Estimates from a network trained on simulations for possibly hypothetical materials (not first-principles results):

Task: estimate the ML-DFT-r2SCAN result for the interface between CrLa and a-SiO2 (remark: a learned potential made the glass; this method failed a lab check).
Answer: effective work function (EWF) 3.06 eV